Machine-learning estimates, not calculations

Fm-3m Ac(110) on Cmcm ScGe(010) was studied in ML-predicted r2SCAN+rVV10, where its separation work equals 1.62 J/m^2.
the cubic HgPo(100)/tetragonal MoO2(001) interface was studied in ML-predicted r2SCAN+rVV10, where its separation work equals 1.29 J/m^2.